Machine-learning estimates, not calculations

surrogate HSE06 predicts that a nearest-neighbor pair of Cl in place of one S atom and As in place of one S atom in 2H-MoS2 [P63/mmc] (remark: shallow levels aren't counted) has a thermodynamic 0/-1 level above the valence band of 1.34 eV.
ML-HSE06 predicts that a single Ni atom replacing Ga and substitutional Nb on the Ga site on neighbouring sites in beta-Ga2O3 (remark: shallow levels aren't counted) has a (0/-1) level measured from the valence band maximum of 3.99 eV.
surrogate HSE06 predicts that a complex of B replacing a Si atom and Ga replacing a Si atom in diamond cubic Si [Fd-3m] (remark: shallow levels aren't counted) has a position of the -1/-2 level above the VBM of 0.44 eV.
ML-HSE06 gives a nearest-neighbor pair of lanthanum on the aluminum site and iron substituting for aluminum in α-Al2O3 [R-3c] (remark: shallow levels aren't counted) a ε(+3/+2) above the valence band maximum of 0.05 eV.